A fitted model's guesses for known or invented materials (not first-principles results):

Crystal & Theory & Free energy of segregation to grain boundaries [eV] \\
\hline
Tl-doped Ni at 700 K & ML-r2SCAN & -0.97 \\
Pd in Ta at 550 K & ML-r2SCAN & -0.54 \\
Fe in Ti at 450 K & ML-r2SCAN & -0.39 \\
Ca-doped Al at 550 K & ML-r2SCAN & -1.10 \\
Sb in Ta at 500 K & ML-r2SCAN & -0.74 \\
Mn in Cu at 800 K & ML-r2SCAN & -0.23 \\
W-doped Pt at 600 K & ML-r2SCAN & -0.03 \\
S-doped Pd at 550 K & ML-r2SCAN & -1.10 \\